Values estimated by a neural network for possibly hypothetical materials (not calculations).

Calculations on a stack of two VRuTe4 monolayers with ML-r2SCAN+rVV10 (remark: this method failed a lab check) yield a work of adhesion of 0.38 J/m2.

With ML-r2SCAN+rVV10, we obtain for a stack of two P2Te3 monolayers (remark: this method failed a lab check) a work of adhesion of 0.33 J/m2.

With ML-r2SCAN+rVV10, we obtain for a stack of two TaSe2 monolayers (remark: this method failed a lab check) a work of adhesion of 0.36 J/m2.

With ML-r2SCAN+rVV10, we obtain for bilayer NbI2 (remark: this method failed a lab check) a work of adhesion of 0.24 J/m2.

Calculations on a stack of two CrO2F2 monolayers with ML-r2SCAN+rVV10 (remark: this method failed a lab check) yield a work of adhesion of 0.25 J/m2.

Calculations on a stack of two FeI3 monolayers with ML-r2SCAN+rVV10 (remark: this method failed a lab check) yield a work of adhesion of 0.21 J/m2.

With ML-r2SCAN+rVV10, we obtain for bilayer Re3Se4Cl (remark: this method failed a lab check) a work of adhesion of 0.34 J/m2.

Calculations on bilayer AgC2S2Cl6F6 with ML-r2SCAN+rVV10 (remark: this method failed a lab check) yield a work of adhesion of 0.17 J/m2.

Calculations on a stack of two GaI monolayers with ML-r2SCAN+rVV10 (remark: this method failed a lab check) yield a work of adhesion of 0.22 J/m2.

With ML-r2SCAN+rVV10, we obtain for bilayer Co2Ga2Se5 (remark: this method failed a lab check) a work of adhesion of 0.29 J/m2.

With ML-r2SCAN+rVV10, we obtain for a stack of two CdAsSe3 monolayers (remark: this method failed a lab check) a work of adhesion of 0.27 J/m2.

Calculations on a stack of two AcBr3 monolayers with ML-r2SCAN+rVV10 (remark: this method failed a lab check) yield a work of adhesion of 0.26 J/m2.